Mg3Sc2Al18Zn3 [P-3] was studied in ML-HSE06, where its estimated energy band gap equals 0.00 eV.

NaLiHgSiTe4 [I-4] was studied in ML-HSE06+D3, where its estimated energy band gap equals 1.86 eV.

Ge18S35 [P1] was studied in ML-HSE06, where its estimated energy band gap equals 2.78 eV.

Within ML-HSE06, CdMg4Te4Se [Imm2] is found to have an estimated energy band gap of 2.83 eV.

Within ML-HSE06, K2NaLuCl6 [Fm-3m] is found to have an estimated energy band gap of 6.58 eV.

Within ML-HSE06, SrCa2F7 [Cm] is found to have an estimated energy band gap of 2.59 eV.

LiZnPaO4 [Imma] was studied in ML-HSE06, where its estimated energy band gap equals 4.63 eV.

Within ML-HSE06, Nb3I8 [R-3m] is found to have an estimated energy band gap of 0.85 eV.

LiHo3SnS7 [Fmmm] was studied in ML-DD-r2SCANH (remark: 4f levels left out), where its estimated energy band gap equals 2.54 eV.

Within ML-DD-r2SCANH with spin-orbit coupling, SnGe2Se3S3 [Immm] is found to have an estimated energy band gap of 1.81 eV.

Within ML-HSE06, TiV2O7 [Pa-3] is found to have an estimated energy band gap of 3.43 eV.

BaCaAu2Sb2 [P-3m1] was studied in ML-HSE06, where its estimated energy band gap equals 0.00 eV.

Within ML-HSE06, VYO2 [R-3m] is found to have an estimated energy band gap of 1.26 eV.

Within ML-HSE06, Lu2Zr4O11 [Cm] is found to have an estimated energy band gap of 5.69 eV.

Sr11PbO12 [P-3m1] was studied in ML-HSE06, where its estimated energy band gap equals 3.64 eV.

Na5HCl4 [Immm] was studied in ML-HSE06, where its estimated energy band gap equals 5.49 eV.

Within ML-HSE06, MnSn(AsO4)2 [C2/m] is found to have an estimated energy band gap of 2.42 eV.

Within ML-HSE06, RbH2Cl [Pmmn] is found to have an estimated energy band gap of 6.72 eV.

Within ML-HSE06+D3, Lu2I5Cl [C2] is found to have an estimated energy band gap of 3.90 eV.

Within ML-HSE06, Tl2In3Ga4Ge5Pt6 [P2_1/m] is found to have an estimated energy band gap of 0.00 eV.

Within ML-HSE06, NaYTeSe [R3m] is found to have an estimated energy band gap of 1.92 eV.

Rb2Ce3O6 [C2/m] was studied in ML-HSE06, where its estimated energy band gap equals 0.00 eV.

Zn2AsCl [I-42d] was studied in ML-HSE06, where its estimated energy band gap equals 2.28 eV.

Within ML-HSE06 with spin-orbit coupling, InZrSe3 [R-3] is found to have an estimated energy band gap of 0.64 eV.